Calculated results with some random noise added

HfO2 (space group P21/c), As on interstitial sites in charge state -1, monoclinic
functional: approximate r2SCAN
kinetic barrier to long-range diffusion (within the (1 0 0) plane): 1.52 eV